- IrGa3Sn4 (Pm): ML-DFT-r2SCAN ΔE_f -0.1 eV atom⁻¹
- Al4Au2Cu5 (C2/m): ML-DFT-r2SCAN ΔE_f -0.2 eV atom⁻¹